Estimated by a model fitted to DFT

Calculations on Nb$_{3}$Sn (111) [Pm$\bar{3}$n]/WSi$_{2}$ (110) [I4/mmm] with surrogate r2SCAN+rVV10 yield a work of separation of 4 J/m².